{"formula": "non-crystalline Si–Al–Sr–O–N (28.6 at.% Si, 6.9 at.% Al, 2.7 at.% Sr, 45.1 at.% O and 16.7 at.% N)", "xc": "ML-HSE", "remark": "a learned potential made the glass", "estimated gap with tail states [eV]": 4.68}